Y2ScPt [Pnma] | ML-DFT-r2SCAN | width of hyperbolic range: 0.000 eV
Ir3TaLa2Si4 [#115] | ML-DFT-r2SCAN | unscreened plasma energy of free electrons: 3.61 eV
SrUS4 [Cmcm], at 300 K | ML-r2SCAN+U | lattice thermal conductivity (c): 1.55 W/(m K)
CaAs2O6 [P-31m] | ML-DFT-r2SCAN | strongest infrared line's intensity: 2992 km/mol
BiAlNi2Zr2 [#122] | ML-DFT-r2SCAN | vibrational free energy (100 K): 31.7 meV/atom
Al6Cu6La [#71] | ML-DFT-r2SCAN | elastic constant (C11): 231 GPa
Pt9Na3B5 [#63] | ML-DFT-r2SCAN | cohesive energy: 5.49 eV/atom
PtHfO4 [#12], at T = 300 K | ML-r2SCAN+U+rVV10 | lattice thermal conductivity: 30.0 W/(m K)
Bi2TbNaCs2 [#72] | ML-r2SCAN shifted to the HSE06 gap with spin–orbit coupling | direct absorption at 589 nm: 15.8 per μm
PuScAl [P-62m] | ML-DFT-r2SCAN | absorption of a small sphere in water (700 to 1350 nm): 4.46 μm²/μm³
AlGaB2Pb2Se4O4 [#9], at T = 300 K | ML-DFT-r2SCAN | tunnelling percent of conductivity: 19.6
AlCuV [#38] | ML-DFT-r2SCAN | mean sound speed: 4.20 km/s